Estimated by a model fitted to DFT

Compound & Method & Remark & Result \\
\hline
NaNO3(10-14) [R-3c]/CaGeN2(100) [I-42d] interface & ML-estimated r2SCAN+rVV10 & - & separation work 0.77 J/m² \\
P42/nmc Nb4O5(100) on Fm-3m Ag(111) & ML-estimated r2SCAN+rVV10 & - & separation work 1.95 J/m² \\
PtAl(110) [P2_13]/BaSrTi2O6(100) [I4mm] [perovskite (110)] interface & ML-estimated r2SCAN+rVV10 & this method failed a lab check: work of separation & separation work 1.58 J/m² \\
MgAg(100) [Pm-3m]/V3Ge(110) [Pm-3n] interface & ML-estimated r2SCAN+rVV10 & - & separation work 2.81 J/m² \\
HfSe2(0001) [P-3m1]/Bi2Ti4O11(201) [C2/c] interface & ML-estimated r2SCAN+rVV10 & - & separation work 0.42 J/m² \\
Fm-3m NbN(100) on I-42m V3S(110) & ML-estimated r2SCAN+rVV10 & - & separation work 3.99 J/m² \\
P63/mmc Ru(0001) on Pm-3m CsHgF3(100) & ML-estimated r2SCAN+rVV10 & this method failed a lab check: work of separation & separation work 2.01 J/m² \\
Ti2N(111) [P4_2/mnm]/In(001) [I4/mmm] interface & ML-estimated r2SCAN+rVV10 & - & separation work 2.38 J/m² \\
Bi(0001) on Ga-terminated Ti2GaC(0001) & ML-estimated r2SCAN+rVV10 & this method has passed no lab check, and failed one on pairs that react & ideal work of separation (W_sep) 0.77 J/m² \\
FePt(101) [P4/mmm]/KErS2(0001) [R-3m] interface & ML-estimated r2SCAN+rVV10 & this method failed a lab check: work of separation & separation work 0.41 J/m² \\
LaZn5(10-10) [P6/mmm]/LaAsTe(001) [Pnma] interface & ML-estimated r2SCAN+rVV10 & this method failed a lab check: work of separation & separation work 1.5 J/m² \\
SmRh(100) [Pm-3m]/ThGe(100) [Fm-3m] interface & ML-estimated r2SCAN+rVV10 & - & separation work 3.26 J/m² \\
C(110) [Fd-3m]/Rh2O3(100) [Pbcn] interface & ML-estimated r2SCAN+rVV10 & - & separation work 3.16 J/m² \\
Co(100) [Fm-3m]/InSe(0001) [R3m] interface & ML-estimated r2SCAN+rVV10 & this method failed a lab check: work of separation & separation work 1.09 J/m² \\
NbN(10-12) [P-6m2]/PbZrO3(001) [Pbam] interface & ML-estimated r2SCAN+rVV10 & this method failed a lab check: work of separation & separation work 2.95 J/m² \\
ZnGeP2(110) [I-42d]/RbErO2(10-14) [R-3m] interface & ML-estimated r2SCAN+rVV10 & - & separation work 0.72 J/m² \\